Machine-learning estimates, not calculations

Ir(001) on NbSi2(11−21) (C40 structure) was studied in estimated r²SCAN+rVV10 (remark: this method has passed no lab check, and failed one on pairs that react), where its work of separation (WoS) equals 5.3 J/m^2.

Within estimated r²SCAN+rVV10, LiBr(110) (Fm-3m) covered by LaGa2(0001) (P6/mmm) (remark: this method failed a lab check: work of separation) is found to have a work of interfacial separation of 0.78 J/m^2.

Within estimated r²SCAN+rVV10, Cmcm YGe3(001) on P21/m Pt6Si5(001) is found to have a work of interfacial separation of 2.49 J/m^2.

Within estimated r²SCAN+rVV10, GaAs(110) (F-43m) covered by ThNi2(10-10) (P6/mmm) (remark: this method failed a lab check: work of separation) is found to have a work of interfacial separation of 3.19 J/m^2.

Pn-3m Cu2O(110) on Pnma LaLuO3(001) was studied in estimated r²SCAN+rVV10, where its work of interfacial separation equals 1.62 J/m^2.

BeSiN2(010) (Pna2_1) covered by CaO(100) (Fm-3m) was studied in estimated r²SCAN+rVV10, where its work of interfacial separation equals 2.46 J/m^2.

Within estimated r²SCAN+rVV10, P63/mmc RhTe(10-10) on Pnma CoB(210) is found to have a work of interfacial separation of 1.74 J/m^2.

Ba2ZnBi2(010) (Ibam) covered by NbC(100) (Fm-3m) was studied in estimated r²SCAN+rVV10 (remark: this method failed a lab check: work of separation), where its work of interfacial separation equals 0.87 J/m^2.

HfO2(010) (Pbca) covered by LiCl(100) (Fm-3m) was studied in estimated r²SCAN+rVV10, where its work of interfacial separation equals 1.3 J/m^2.

Fm-3m RbI(110) on Pca21 ZrO2(110) was studied in estimated r²SCAN+rVV10, where its work of interfacial separation equals 0.68 J/m^2.

Within estimated r²SCAN+rVV10, Pt(100) (Fm-3m) covered by PdHg(110) (P4/mmm) is found to have a work of interfacial separation of 2.97 J/m^2.

I-42d AgAlS2(101) on Pc Ag2ZnSiS4(010) was studied in estimated r²SCAN+rVV10, where its work of interfacial separation equals 0.46 J/m^2.

Mg2SiO4(100) (Pnma) covered by TiSi2(111) (Fddd) was studied in estimated r²SCAN+rVV10 (remark: this method failed a lab check: work of separation), where its work of interfacial separation equals 0.77 J/m^2.

Within estimated r²SCAN+rVV10, InAs(100) (F-43m) covered by TiIr3(100) (Pm-3m) (remark: this method failed a lab check: work of separation) is found to have a work of interfacial separation of 3.26 J/m^2.

Within estimated r²SCAN+rVV10, PtCoO2(0001) (R-3m) covered by Pt3Ge2(100) (Pnma) is found to have a work of interfacial separation of 4.62 J/m^2.

Fm-3m Cu(111) on Immm RbO(011) was studied in estimated r²SCAN+rVV10 (remark: this method failed a lab check: work of separation), where its work of interfacial separation equals 0.52 J/m^2.